Estimated by a model fitted to DFT

ML-HSE06 gives mobile interstitial W in the 0 charge state in quartz-type GeO2 a migration barrier of 1.74 eV.
ML-estimated HSE06 predicts that As substituting for Ga next to substitutional Fe on the Ga site in zinc-blende GaAs (F-43m) (remark: shallow levels aren't counted) has a transition level for +1/0 relative to the VBM of 0.68 eV.
ML-HSE06 predicts that an extra, interstitial Li atom beside a Co interstitial in monoclinic HfO2 (remark: shallow levels aren't counted) has a thermodynamic +3/+2 level above the valence band of 2.53 eV.
ML-predicted HSE06 gives a nearest-neighbor pair of a lithium interstitial and a tungsten atom occupying a gallium site in wurtzite GaN (P63mc) (remark: shallow levels aren't counted) a transition level for +3/+2 relative to the VBM of 1.35 eV.
ML-predicted HSE06 predicts that the Ag_Si-Sn_Si pair in α-quartz SiO2 has an energy lowering upon pairing, Ag_Si(-3) + Sn_Si(0) → Ag_Si–Sn_Si(-3) of 0.18 eV.
ML-estimated r2SCAN predicts that mobile interstitial Ge in the +2 charge state in BN (zinc-blende) has a migration barrier of 2.73 eV.
estimated HSE06 predicts that an interstitial Cl atom and Fe substituting for Al side by side in α-Al2O3 has a E_B (neutral) of 0.94 eV.
ML-predicted HSE06 predicts that Se at a Si site beside Ag in place of one Si atom in silicon has a complex binding energy for total charge +1 of 1.76 eV.
ML-predicted HSE06 predicts that the first-neighbour pair formed by In substituting for Mo and the Ti-on-Mo substitution in molybdenite (MoS2) (P63/mmc) has a binding energy, neutral complex from neutral partners of 0.13 eV.
ML-predicted HSE06 gives the first-neighbour pair formed by a single Ag atom replacing W and P on the S sublattice in 2H-WS2 (remark: shallow levels aren't counted) a -1/-2 thermodynamic level (from VBM) of 0.91 eV.
surrogate HSE06 gives Al on Zn's site next to La on Zn's site in ZnTe (F-43m) (remark: shallow levels aren't counted) a ε(+2/0) − E_V of 2.21 eV.
ML-HSE06 predicts that an extra, interstitial N atom beside Y in place of one In atom in cubic InP (F-43m) has a pair binding energy for a Fermi level at the valence band's top of 0.38 eV.
ML-predicted HSE06 predicts that interstitial Cr next to interstitial H in anatase TiO2 (remark: shallow levels aren't counted) has a +7/+5 thermodynamic level below the CBM of 2.62 eV.
ML-estimated HSE06 predicts that a nearest-neighbor pair of silicon replacing a carbon atom and a Mg_Si substitution in 4H-SiC (P63mc) (remark: shallow levels aren't counted) has an energy of the 0/-1 transition below the conduction band bottom of 1.75 eV.
ML-HSE06 predicts that the Pd interstitial [+2] in BeO (P63mc) (wurtzite) has an activation energy for migration of 1.36 eV.
estimated HSE06 predicts that the Y_Hf-Zn_Zr pair in HfZrO4 (Pc) (an ordered alloy) has a binding energy for Y_Hf(0) + Zn_Zr(+1) → Y_Hf–Zn_Zr(+1) of 0.91 eV.
estimated HSE06 gives interstitial H adjacent to Sc at a site normally held by Zn in crystalline InGaZnO4, with Ga and Zn ordered in rows an energy lowering upon pairing, Sc_Zn(+1) + H_i(+1) → Sc_Zn–H_i(+2) of -0.22 eV.
ML-HSE06 predicts that interstitial C next to interstitial Ni in diamond (C) has a complex binding energy with E_F at the conduction band's bottom of 2.95 eV.
surrogate r2SCAN predicts that Ca_B bound to a nearest-neighbour B vacancy [0] in BAs (zinc-blende) has an energy barrier for diffusion (excluding formation) of 3.59 eV.
ML-r2SCAN predicts that the F interstitial in Rh (Fm-3m) (fcc) has a diffusion barrier of 1.03 eV.
surrogate HSE06 predicts that a nearest-neighbor pair of a carbon interstitial and a missing oxygen atom in rhombohedral LaAlO3 has a defect-pair binding energy for v_O(+1) + C_i(0) → v_O–C_i(+1) of 2.01 eV.
ML-HSE06 gives the P-on-As substitution paired with the Na_Ga substitutional defect at nearest-neighbour distance in In0.5Ga0.5As, with In and Ga in alternate (001) planes (the real alloy is mostly random) a binding energy (positive if they attract) (Na_Ga(0) + P_As(0) → Na_Ga–P_As(0)) of 0.4 eV.
ML-estimated HSE06 gives a nearest-neighbor pair of a F atom at an interstitial site and a N atom occupying an O site in hexagonal La2O3 (P-3m1) a complex binding energy with E_F at the conduction band's bottom of 0 eV.
surrogate HSE06 gives a C_i interstitial beside a S_P substitution in zinc-blende GaP a binding energy (positive if they attract) (S_P(+1) + C_i(-1) → S_P–C_i(0)) of 0.81 eV.